These calculated values have been blurred a little, so none is exact

Q: What does approximate r2SCAN give for interstitial beryllium (Be$_\text{i}$) diffusion in diamond-cubic silicon (doubly positive) (remark: The lowest form's or the saddle's largest moves, in the smaller cell and then in HSE06, add up to over 0.8 Å, so HSE06's value is less sure)?
A: The migration barrier for 3D percolation is 0.02 eV.